Surrogate-model predictions for materials that may not exist:

Calculations on tetragonal YNbO4 (space group I41/a) with ML-r2SCAN and HSE06 yield an index of refraction (n) of 2.04.